Estimates for ideal, clean interfaces

ML-estimated r²SCAN+rVV10 predicts that wurtzite-derived Mg2PN3(100) deposited on cubic GaN(100) has an ideal work of separation (W_sep) of 1.78 J m-2.
ML-estimated r²SCAN+rVV10 gives hexagonal NbSe2(0001) deposited on tetragonal CaMoO4(101) (remark: this method failed a lab check: work of separation) an ideal work of separation (W_sep) of 0.39 J m-2.
ML-estimated r²SCAN+rVV10 predicts that fcc Al(111) deposited on tetragonal Ca3BN3(110) (remark: this method failed a lab check: work of separation) has an ideal work of separation (W_sep) of 1.22 J m-2.
ML-estimated r²SCAN+rVV10 predicts that hexagonal Ti3Se4(10-10) deposited on cubic TmAu(110) has an ideal work of separation (W_sep) of 1.94 J m-2.
ML-estimated r²SCAN+rVV10 gives hexagonal Ru7B3(0001) deposited on rhombohedral Sb(0001) an ideal work of separation (W_sep) of 2.74 J m-2.
ML-estimated r²SCAN+rVV10 predicts that P-62m TaN(10-10) on P6/mmm TaB2(10-11) has an ideal work of separation (W_sep) of 3.06 J m-2.
ML-estimated r²SCAN+rVV10 predicts that cubic SrHg(111) deposited on CaCu5-type YCo5(0001) has an ideal work of separation (W_sep) of 2.48 J m-2.
ML-estimated r²SCAN+rVV10 predicts that cubic LaSe(100) deposited on cubic PbTe(100) (remark: this method failed a lab check: work of separation) has an ideal work of separation (W_sep) of 0.91 J m-2.
ML-estimated r²SCAN+rVV10 predicts that tetragonal LaCuOSe(102) deposited on pyrite-type PtAs2(100) has an ideal work of separation (W_sep) of 0.85 J m-2.
ML-estimated r²SCAN+rVV10 predicts that bcc Li(100) deposited on orthorhombic Mo2C(010) has an ideal work of separation (W_sep) of 2.66 J m-2.
ML-estimated r²SCAN+rVV10 gives fcc Pt(100) deposited on cubic AgCl(100) (remark: this method failed a lab check: work of separation) an ideal work of separation (W_sep) of 1.57 J m-2.
ML-estimated r²SCAN+rVV10 gives Au(001) on HfC(110) (rock salt structure) (remark: this method has passed no lab check, and failed one on pairs that react) a separation work of 3.14 J m-2.